# Properties predicted by machine learning for materials that may not exist (not first-principles results)

ML-r²SCAN+rVV10 with HSE06 band edges predicts that an α-Cr2O3(0001)/monoclinic bismuth vanadate (010) stack has a conduction band offset of Cr2O3 with respect to BiVO4 of 1.98 eV. ML-r²SCAN+rVV10 with HSE06 band edges gives Pm-3m Sr3BiN(110) on Pm-3m RbMnF3(100) a conduction band offset of Sr3BiN with respect to RbMnF3 of -1.04 eV.